Estimates for ideal, clean interfaces

According to surrogate r²SCAN+rVV10, Fm-3m K2S(110) on C2/m SrBi2O4(100) has an interfacial work of separation of 0.3 J/m^2. According to surrogate r²SCAN+rVV10, a film of Y3Ge5(010) (Fdd2) on LaGa2(0001) (P6/mmm) has an interfacial work of separation of 1.96 J/m^2. According to surrogate r²SCAN+rVV10, a film of Ti2O3(0001) (R-3c) on TaRu(111) (P4/mmm) has an interfacial work of separation of 2.93 J/m^2. At the surrogate r²SCAN+rVV10 level, a film of BaTiF6(11-20) (R-3m) on OsAl2(001) (I4/mmm) shows an interfacial work of separation of 1.13 J/m^2.